Estimated by a model fitted to DFT

We ran surrogate HSE06 on the complex formed by substitutional Zn and Na in an interstitial position in Si (elemental silicon) (remark: shallow levels aren't counted) and found that its Ec − ε(-/0) is 0.88 eV. We ran ML-predicted HSE06 on the complex formed by an Al-for-Hf substitution and Cu in an interstitial position in monoclinic hafnium(IV) oxide (#14) and found that its Eb for Al_Hf⁻ + Cu_i²⁺ ⇌ (Al_Hf–Cu_i)⁺ (energy cost of separating the pair) is 1.53 eV. We ran ML-estimated HSE06 on the complex formed by a Cl-for-C substitution and a Sb-for-C substitution in 4H-carborundum and found that its Eb for Cl_C⁻ + Sb_C⁺ ⇌ (Cl_C–Sb_C)⁰ (energy cost of separating the pair) is 0.4 eV. We ran surrogate HSE06 on Ti on Al's site next to interstitial Fe in alpha-Al2O3 (R-3c) and found that its Eb for Ti_Al⁻ + Fe_i⁰ ⇌ (Ti_Al–Fe_i)⁻ (energy cost of separating the pair) is 0.81 eV. We ran ML-estimated HSE06 on the complex formed by a N-on-B antisite defect and a Ti-for-B substitution in hexagonal boron nitride (remark: shallow levels aren't counted) and found that its ε(+/2+) − Ev is 0.57 eV. We ran ML-HSE06 on a vacancy of Al next to interstitial K in wurtzite AlN (P63mc) and found that its Eb for neutral pair from neutral constituents (energy cost of separating the pair) is 6.05 eV. We ran surrogate r²SCAN on the Br–vacancy pair moving on the O sublattice in zircon-type hafnium(IV) silicate (singly positive) and found that its migration barrier is 4.16 eV. We ran surrogate HSE06 on the complex formed by a Sn-for-Zn substitution and Be in an interstitial position in InGaZnO4 (indium gallium zinc oxide) (#10) (chemically ordered alloy) and found that its Eb for Sn_Zn²⁺ + Be_i²⁺ ⇌ (Sn_Zn–Be_i)⁴⁺ (energy cost of separating the pair) is -1.45 eV. We ran estimated HSE06 on the complex formed by H in an interstitial position and Ni in an interstitial position in monoclinic zirconium(IV) oxide (#14) and found that its Eb for neutral pair from neutral constituents (energy cost of separating the pair) is 1.04 eV. We ran ML-predicted HSE06 on the complex formed by a Be-for-Ga substitution and H in an interstitial position in GaN (gallium mononitride) and found that its Eb for neutral pair from neutral constituents (energy cost of separating the pair) is 4.43 eV. We ran estimated HSE06 on the complex formed by a Ge-for-Ti substitution and Fe in an interstitial position in anatase (titanium(IV) oxide) and found that its Eb for Fermi level at the host's own trapped hole's level (energy cost of separating the pair) is 0.17 eV. When the complex formed by an In-for-Ga substitution and a Mo-for-Ga substitution in beta-gallium sesquioxide (#12) is calculated with ML-HSE06, the Eb for neutral pair from neutral constituents (energy cost of separating the pair) is 0 eV. We ran ML-predicted HSE06 on migration of the H interstitial in α-quartz germanium(IV) oxide (singly negative) and found that its migration barrier is 0.63 eV. We ran ML-estimated HSE06 on the complex formed by a Re-for-Mg substitution and H in an interstitial position in MgO (magnesium monoxide) and found that its Eb for neutral pair from neutral constituents (energy cost of separating the pair) is 2.47 eV.